Values estimated by a neural network for real and hypothetical materials (not calculations).

Calculations on triclinic Bi2O7Pb2 in P1, No. 1 with ML-r2SCAN+rVV10 yield a mass density of 9.7 g cm⁻³.
Calculations on monoclinic B2C3Mg in C2/c, No. 15 with ML-r2SCAN+rVV10 yield a cell volume per atom of 9.02 Å^3/atom.
Calculations on monoclinic As2BLi3 in P21/c, No. 14 (at a temperature of 300 K) with ML-r²SCAN yield a Γ_4ph as a percentage of Γ_total for heat-carrying phonons of 17.2.
With ML-r²SCAN, we obtain for orthorhombic Al4CrRh5 in Cmmm, No. 65 a mean sound velocity v_m of 3.88 km/s.
Calculations on trigonal AcCsO8Se2 in P-3, No. 147 with ML-r2SCAN and HSE06 yield an intensity of the strongest infrared line of 2344 km/mol.
With ML-r2SCAN+rVV10 shifted to the HSE06 gap, we obtain for rhombohedral GaS6Sc3 in R3m, No. 160 a long-wavelength birefringence of 0.049.
Calculations on tetragonal CrGeO6Ru in P42nm, No. 102 with ML-r2SCAN+U and HSE06 yield a largest thickness-shear coupling k² of 0.3 %.
With ML-r²SCAN, we obtain for La3PtNa8 in R3m an elastic stiffness C12 of 9 GPa.